# Values estimated by a neural network for possibly hypothetical materials (not calculations)

With ML-r²SCAN with hybrid band edges, we obtain for an InGaAs2 channel with an a-Ti0.9Ta0.1O2.05 dielectric (remark: a learned potential made the glass; this method failed a lab check) a conduction band offset (CBO, Ti0.9Ta0.1O2.05 relative to InGaAs2) of 1.47 eV.
Calculations on an InGaAs2 channel with an a-Ta0.9La0.1S2.4 dielectric with ML-r²SCAN with hybrid band edges (remark: a learned potential made the glass; this method failed a lab check) yield a conduction band offset (CBO, Ta0.9La0.1S2.4 relative to InGaAs2) of 1.62 eV.
With ML-r²SCAN with hybrid band edges, we obtain for a 4H-SiC channel with an a-CaO dielectric (remark: a learned potential made the glass; this method failed a lab check) a conduction band offset (CBO, CaO relative to 4H-SiC) of -0.60 eV.
Calculations on a GaN channel with an a-Hf0.7Ti0.3O1.45N0.36 dielectric with ML-r²SCAN with hybrid band edges (remark: a learned potential made the glass; this method failed a lab check) yield a conduction band offset (CBO, Hf0.7Ti0.3O1.45N0.36 relative to GaN) of 0.80 eV.
Calculations on an InAs channel with an a-P0.8Ga0.2O2.3 dielectric with ML-r²SCAN with hybrid band edges (remark: a learned potential made the glass; this method failed a lab check) yield a conduction band offset (CBO, P0.8Ga0.2O2.3 relative to InAs) of 4.99 eV.
Calculations on amorphous Al0.6Ta0.4O1.9 on InP with ML-r²SCAN with hybrid band edges (remark: a learned potential made the glass; this method failed a lab check) yield a conduction band offset (CBO, Al0.6Ta0.4O1.9 relative to InP) of 2.50 eV.
With ML-r²SCAN with hybrid band edges, after melting in r²SCAN, we obtain for an InAs channel with an a-Zr0.7Si0.3O2 dielectric (remark: this method failed a lab check) a conduction band offset (CBO, Zr0.7Si0.3O2 relative to InAs) of 3.38 eV.
With ML-r²SCAN with hybrid band edges, we obtain for a Si channel with an a-La0.7Al0.3O1.5 dielectric (remark: a learned potential made the glass; this method failed a lab check) a conduction band offset (CBO, La0.7Al0.3O1.5 relative to Si) of 1.98 eV.
Calculations on amorphous Ca0.9Zr0.1O1.1 on 4H-SiC with ML-r²SCAN with hybrid band edges (remark: a learned potential made the glass; this method failed a lab check) yield a conduction band offset (CBO, Ca0.9Zr0.1O1.1 relative to 4H-SiC) of -0.54 eV.
With ML-r²SCAN with hybrid band edges, we obtain for amorphous Zr0.6Nb0.4O2.2 on GaN (remark: a learned potential made the glass; this method failed a lab check) a conduction band offset (CBO, Zr0.6Nb0.4O2.2 relative to GaN) of 0.95 eV.
Calculations on a 4H-SiC channel with an a-Ti0.6Pr0.4O1.8 dielectric with ML-r²SCAN with hybrid band edges (remark: a learned potential made the glass; this method failed a lab check; 4f levels left out) yield a conduction band offset (CBO, Ti0.6Pr0.4O1.8 relative to 4H-SiC) of -0.17 eV.
With ML-r²SCAN with hybrid band edges, we obtain for a 4H-SiC channel with an a-BO0.91N0.39 dielectric (remark: a learned potential made the glass; this method failed a lab check) a conduction band offset (CBO, B1O0.91N0.39 relative to 4H-SiC) of 3.44 eV.
Calculations on a Si3Ge channel with an a-ScO1.09N0.27 dielectric with ML-r²SCAN with hybrid band edges (remark: a learned potential made the glass; this method failed a lab check) yield a conduction band offset (CBO, Sc1O1.09N0.27 relative to Si3Ge) of 1.51 eV.
Calculations on a 4H-SiC channel with an a-P0.7Hf0.3O2.35 dielectric with ML-r²SCAN with hybrid band edges (remark: a learned potential made the glass; this method failed a lab check) yield a conduction band offset (CBO, P0.7Hf0.3O2.35 relative to 4H-SiC) of 3.56 eV.
With ML-r²SCAN with hybrid band edges, we obtain for a SiGe channel with an a-Si0.7Zr0.3O2 dielectric (remark: a learned potential made the glass; this method failed a lab check) a conduction band offset (CBO, Si0.7Zr0.3O2 relative to SiGe) of 2.83 eV.
With ML-r²SCAN with hybrid band edges, we obtain for an InGaAs2 channel with an a-Al0.9Si0.1O1.55 dielectric (remark: a learned potential made the glass; this method failed a lab check) a conduction band offset (CBO, Al0.9Si0.1O1.55 relative to InGaAs2) of 3.26 eV.